# Output of a DFT surrogate for materials that may not exist

crystal, space group, case, functional, surface energy [J/m²]
Y2PtTe2, C2/m, (20-1) surface, ML-DFT (r2SCAN), 0.4
CaAg2F8, P4/mcc, (211) surface, ML-DFT (r2SCAN), 0.3
strontium titanium tin oxide (Sr₂TiSnO₆), #225, (221)-oriented surface, ML-DFT (r2SCAN), 1.4
LaPSi(111) surface, #129, -, ML-r²SCAN+rVV10, 0.7